ML estimates (not simulated directly)

ML-r²SCAN+rVV10 run on monoclinic As₂Se₃(010)/orthorhombic PbZrO₃(001) interface (remark: this method failed a lab check) finished: work of separation = 0.4 J/m²